Rough figures, taken from calculations and perturbed at random

Task: estimate the approximate hybrid DFT (HSE06) result for the (Ta_Hf–N_i) defect complex in monoclinic hafnium oxide (remark: Ta_Hf–N_i can rearrange into a lower defect; N_i can rearrange into a lower defect).
Answer: binding energy (neutral pair from neutral constituents, positive if bound) 2.3 eV

Q: What does approximate hybrid DFT (HSE06) give for the (Zn_Al–v_Al) defect complex in corundum (alumina) (remark: Zn_Al–v_Al(0) can rearrange into a lower defect; Zn_Al–v_Al can rearrange into a lower defect; the host may rearrange around v_Al(+1); v_Al can rearrange into a lower defect)?
A: The binding energy ((Zn_Al–v_Al)^{0} formed from Zn_Al^{-1} + v_Al^{+1}, positive if bound) is 0.66 eV.

Task: estimate the approximate hybrid DFT (HSE06) result for the (Hf_Si–Si_N) defect complex in beta-silicon nitride (space group No. 176).
Answer: binding energy ((Hf_Si–Si_N)^{-2} formed from Hf_Si^{-1} + Si_N^{-1}, positive if bound) 0.09 eV

Q: What does approximate hybrid DFT (HSE06) give for the (In_Cd–v_Te) defect complex in zinc-blende cadmium telluride (space group No. 216)?
A: The binding energy ((In_Cd–v_Te)^{-1} formed from In_Cd^{+1} + v_Te^{0} + 2 e⁻, positive if bound) is 0.65 eV.

Task: estimate the approximate hybrid DFT (HSE06) result for the (C_Ga–Sc_Ga) defect complex in wurtzite gallium nitride.
Answer: (+2/+1) double donor level above the valence band 0.46 eV

Task: estimate the approximate DFT (r2SCAN) result for Co-vacancy-assisted migration of Co-site Si in hcp cobalt.
Answer: migration energy barrier Em parallel to the (0 0 1) plane 0.59 eV

Q: What does approximate hybrid DFT (HSE06) give for the (Mg_Zr–Ti_Zr) defect complex in monoclinic zirconia (space group No. 14)?
A: The binding energy ((Mg_Zr–Ti_Zr)^{-2} formed from Mg_Zr^{-2} + Ti_Zr^{0}, positive if bound) is 0.19 eV.

Q: What does approximate hybrid DFT (HSE06) give for the (Cl_S–v_Mo) defect complex in 2H-molybdenum disulfide (space group No. 194)?
A: The binding energy (Fermi energy at mid-gap, positive if bound) is 2.24 eV.

Task: estimate the approximate hybrid DFT (HSE06) result for Ge on Y's site next to N on O's site in cubic Y2O3 (space group Ia-3).
Answer: binding energy ((Ge_Y–N_O)^{0} formed from Ge_Y^{+1} + N_O^{-1}, positive if bound) 1.57 eV

Task: estimate the approximate hybrid DFT (HSE06) result for the (S_O–S_O) defect complex in α-quartz silica.
Answer: binding energy (neutral pair from neutral constituents, positive if bound) 0.52 eV

Q: What does approximate hybrid DFT (HSE06) give for the (O_N–Sc_Al) defect complex in wurtzite aluminum nitride (space group No. 186)?
A: The binding energy (neutral pair from neutral constituents, positive if bound) is 0.95 eV.

Task: estimate the approximate hybrid DFT (HSE06) result for interstitial H next to interstitial O in 4H-SiC (space group P63mc).
Answer: binding energy (Fermi energy at the valence band edge, positive if bound) 1.4 eV